Output of a DFT surrogate for known or invented materials (not calculations):

Compound & Space group & Functional & Cohesive energy [eV/atom] \\
\hline
Cd3 Sc6 Se7 Te5 & C2/c & ML-r2SCAN+rVV10 & 4.3 \\